Estimates for ideal, clean interfaces

Fm-3m GeTe(110) on I4/mmm Ba2SnO4(001) was studied in ML-estimated r²SCAN+rVV10, where its work of separation equals 0.56 J m⁻².
Within ML-estimated r²SCAN+rVV10, a TiB(001)/Nb2C(100) stack is found to have a work of separation of 4.65 J m⁻².
an YB12(111)/Te2O5(100) stack was studied in ML-estimated r²SCAN+rVV10 (remark: this method failed a lab check: work of separation), where its work of separation equals 2.53 J m⁻².
a hexagonal NbN(10-10)/PbO(100) stack was studied in ML-estimated r²SCAN+rVV10 (remark: this method failed a lab check: work of separation), where its work of separation equals 0.54 J m⁻².
a fcc Co(110)/tetragonal HfO2(001) stack was studied in ML-estimated r²SCAN+rVV10 (remark: this method failed a lab check: work of separation), where its work of separation equals 1.59 J m⁻².
Within ML-estimated r²SCAN+rVV10, a Nb3Au(100)/TaNi2(112) stack is found to have a work of separation of 4.59 J m⁻².
P4/mmm NbIr(101) on Pm-3m LaSn3(110) was studied in ML-estimated r²SCAN+rVV10, where its work of separation equals 2.63 J m⁻².
the Sr(111)–orthorhombic perovskite-type CaTiO3(001) interface was studied in ML-estimated r²SCAN+rVV10 (remark: this method failed a lab check: a work of adhesion's change between two substrates), where its work of separation equals 1.04 J m⁻².
Cmcm ScGe(001) on Pmn21 TaIrTe4(001) was studied in ML-estimated r²SCAN+rVV10, where its work of separation equals 0.74 J m⁻².
Within ML-estimated r²SCAN+rVV10, a Fe(100)/Mg2SiO4(101) stack (remark: this method failed a lab check: work of separation) is found to have a work of separation of 1.29 J m⁻².
Within ML-estimated r²SCAN+rVV10, a LaTe(100)/Co2AlSi2(11-20) stack is found to have a work of separation of 1.68 J m⁻².
a LiPd(0001)/SrTl(111) stack was studied in ML-estimated r²SCAN+rVV10, where its work of separation equals 2.11 J m⁻².
a LaPb3(100)/AgSbF6(100) stack was studied in ML-estimated r²SCAN+rVV10 (remark: this method failed a lab check: work of separation), where its work of separation equals 2.68 J m⁻².
Within ML-estimated r²SCAN+rVV10, F-43m CdTe(110) on F-43m TiNiSn(110) is found to have a work of separation of 1.4 J m⁻².
P6/mmm NbB2(11-20) on P21/c MoO2(10-1) was studied in ML-estimated r²SCAN+rVV10, where its work of separation equals 1.94 J m⁻².
Within ML-estimated r²SCAN+rVV10, the Ce(001)–antifluorite-type Li2O(110) interface (remark: this method failed a lab check: a work of adhesion's change between two substrates) is found to have a work of separation of 1.16 J m⁻².